Estimated by a model fitted to DFT

With estimated HSE06, we obtain for a nearest-neighbor Na_Al–Ga_Al pair in rhombohedral lanthanum aluminate (remark: shallow levels aren't counted) a trap level Et − Ev (1+/0) of 0.45 eV. With estimated HSE06, we obtain for a nearest-neighbor Oᵢ–Mg_In pair in bixbyite indium oxide (remark: shallow levels aren't counted) a trap level Et − Ev (0/1-) of 1.71 eV. Calculations on a nearest-neighbor Niᵢ–F_O pair in cubic yttrium oxide [Ia-3, No. 206] with surrogate HSE06 (remark: shallow levels aren't counted) yield a trap level Et − Ev (2+/1+) of 2.72 eV. Calculations on a nearest-neighbor Coᵢ–Sc_Al pair in wurtzite aluminum nitride with ML-HSE06 (remark: shallow levels aren't counted) yield a trap level Et − Ev (1+/0) of 4.32 eV. With ML-HSE06, we obtain for a nearest-neighbor Fᵢ–Ni_Ca pair in fluorite calcium fluoride (remark: shallow levels aren't counted) a trap level Et − Ev (0/1-) of 2.29 eV. With surrogate HSE06, we obtain for a nearest-neighbor Ta_Al–Fe_Al pair in θ-alumina (remark: shallow levels aren't counted) a trap level Et − Ev (1-/2-) of 6.43 eV. Calculations on a nearest-neighbor Liᵢ–P_N pair in h-boron nitride with estimated HSE06 (remark: shallow levels aren't counted) yield a trap level Et − Ev (1+/1-) of 3.91 eV. With ML-predicted HSE06, we obtain for a nearest-neighbor Te_O–N_O pair in rutile germanium dioxide [P4₂/mnm, No. 136] (remark: shallow levels aren't counted) a trap level Et − Ev (4+/3+) of 0.27 eV. Calculations on a nearest-neighbor Cuᵢ–S_Si pair in diamond cubic silicon [Fd-3m, No. 227] with ML-predicted HSE06 (remark: shallow levels aren't counted) yield a trap level Et − Ev (1+/0) of 0.83 eV. Calculations on a nearest-neighbor Ge_Si–Fe_Si pair in beta-silicon nitride with surrogate HSE06 (remark: shallow levels aren't counted) yield a trap level Et − Ev (1+/0) of 0.27 eV. With ML-predicted HSE06, we obtain for Si on In's site next to a vacancy of Ga in InGaZnO4 [P2/m] (an ordered alloy) (remark: shallow levels aren't counted) a trap level Et − Ev (1+/1-) of 1.4 eV. With ML-HSE06, we obtain for a nearest-neighbor Crᵢ–Ti_Zr pair in ordered Hf₀.₅Zr₀.₅O₂ [Pc, No. 7] (ordered alloy) (remark: shallow levels aren't counted) a trap level Et − Ev (4+/3+) of 1.43 eV. Calculations on a vacancy of Si next to interstitial Ni in 4H-SiC [P63mc] with estimated HSE06 (remark: shallow levels aren't counted) yield a trap level Et − Ev (2-/3-) of 3.09 eV. With estimated HSE06, we obtain for Ba on Be's site next to Hf on Be's site in wurtzite BeO [P63mc] (remark: shallow levels aren't counted) a trap level Et − Ev (3-/4-) of 9.41 eV. With surrogate HSE06, we obtain for a nearest-neighbor Mnᵢ–N_O pair in A-lanthanum oxide (remark: shallow levels aren't counted) a trap level Et − Ev (1+/0) of 3.03 eV. With ML-predicted HSE06, we obtain for B on Hf's site next to interstitial Fe in monoclinic HfO2 [P21/c] (remark: shallow levels aren't counted) a trap level Et − Ev (1-/2-) of 5.02 eV.